Approximate values: calculated results with some random noise added.

Using approximate r2SCAN, we find that the complex binding energy (positive = bound) for P_{Si}^+ + S_{O}^0 -> (P_{Si}–S_{O})^+ for P on Si's site next to S on O's site in alpha-quartz SiO2 (P3221) is about 0.16 eV.
For a system consisting of a Ga vacancy neighboring Cd at the Ga position in gallium phosphide GaP (remark: Cd_Ga–v_Ga can rearrange into a lower defect; v_Ga can rearrange into a lower defect), the approximate HSE06 complex binding energy (positive = bound) for Cd_{Ga}^- + V_{Ga}^- -> (Cd_{Ga}–V_{Ga})^2- is 0.3 eV.
The approximate HSE06 prediction for the complex binding energy (positive = bound) for EF at the CBM of Sn at the In position neighboring Be at the Ga position in CuAu-I ordered GaInAs2 (P-4m2, no. 115, ordered mixed crystal) (remark: Be_Ga–Sn_In(0) can rearrange into a lower defect) is 0.54 eV.
Within the approximate HSE06 approximation, the complex binding energy (positive = bound) for EF at the CBM for N on O's site next to Ti on Zr's site in monoclinic ZrO2 (P21/c) takes the value about -0.2 eV.
With the approximate HSE06 functional, the complex binding energy (positive = bound) for Cl_{O}^- + Hf_{Zr}^0 -> (Cl_{O}–Hf_{Zr})^- for Hf at the Zr position neighboring Cl at the O position in m-ZrO2 works out to about -0.57 eV.
The approximate r2SCAN functional places the complex binding energy (positive = bound) for Ta_{Hf}^+ + H_{i}^+ -> (Ta_{Hf}–H_{i})^2+ for interstitial H neighboring Ta at the Hf position in hafnium oxide HfO2 (Pca21, no. 29) at about 0.3 eV.
The predicted complex binding energy (positive = bound) for O_{C}^- + Sn_{C}^0 -> (O_{C}–Sn_{C})^- for Sn on a lattice site neighboring O on a lattice site in cubic diamond (C), using approximate r2SCAN, is about 4.08 eV.
